Rough figures, taken from calculations and perturbed at random

silicon, In_i, q = +1
functional: approximate HSE06
migration barrier (in all three dimensions): 1.85 eV

beta-Ga2O3 (C2/m), Ge on Ga's site next to interstitial O
functional: approximate HSE06
position of the +2/+1 level above the VBM: 1.02 eV

Hf0.5Zr0.5O2 in hafnia's polar orthorhombic form, with Hf and Zr in alternate (001) planes, tungsten replacing a hafnium atom beside scandium at a hafnium site
functional: approximate HSE06
remark: some electrons of Sc_Hf–W_Hf(-4) may be the host's own
energy of the -2/-4 transition above the valence band top: 5.3 eV

quartz-type GeO2, P-on-Ge substitution immediately neighbouring the Hf-on-Ge substitution
functional: approximate HSE06
remark: the host may rearrange around Hf_Ge–P_Ge(-1); the host may rearrange around P_Ge(-1)
binding energy of the -1 complex: 0.68 eV

rock-salt MgO, scandium substituting for magnesium next to an extra, interstitial hydrogen atom
functional: approximate HSE06
binding energy associated with Sc_Mg(+1) + H_i(-1) → Sc_Mg–H_i(0): 1.43 eV

InGaZnO4, Li interstitial carrying total charge +1, ordered crystalline
functional: approximate HSE06
migration barrier (along [0 1 0]): 0.44 eV

α-quartz SiO2, As on Si's site next to interstitial H
functional: approximate HSE06
energy lowering upon pairing, As_Si(-1) + H_i(+1) → As_Si–H_i(0): 3.8 eV

bixbyite In2O3, hydrogen atom at an interstitial site beside a hydrogen atom at an interstitial site
functional: approximate HSE06
binding energy (Fermi level at the host's own trapped hole's level): -0.02 eV